Surrogate-model predictions

formula; theory; remark; work of separation [J/m²]
Nb2Se(100) grown on In(001); ML-predicted r2SCAN+rVV10; -; 1.4
Cr5B3(101) grown on Ca(100); ML-predicted r2SCAN+rVV10; -; 2.6
Ni(111) on a rock salt-structured NbC(110) substrate; ML-predicted r2SCAN+rVV10; this method has passed no lab check, and failed one on pairs that react; 4.4
Cr2AlC(0001) grown on Li2PdO2(001); ML-predicted r2SCAN+rVV10; this method failed a lab check: work of separation; 1.9
CuAl(11-2) grown on CrO2(110); ML-predicted r2SCAN+rVV10; -; 2.5
Pnma SrY2O4(001) on Fm-3m CaF2(111); ML-predicted r2SCAN+rVV10; -; 1
Cu2GeTe3(010) grown on SiSe2(110); ML-predicted r2SCAN+rVV10; this method failed a lab check: work of separation; 0.3
LaCuO3(01-12) grown on Pt3Si(10-1); ML-predicted r2SCAN+rVV10; -; 3.3
PdGa(100) grown on VNi3(001); ML-predicted r2SCAN+rVV10; -; 3.7
Sc3InN(110) grown on MnIr(112); ML-predicted r2SCAN+rVV10; -; 3.1
LiPb(11-20) grown on Mn3Ga(001); ML-predicted r2SCAN+rVV10; -; 1.9
NbAs(001) grown on ScAlCO(01-12); ML-predicted r2SCAN+rVV10; this method failed a lab check: work of separation; 1.6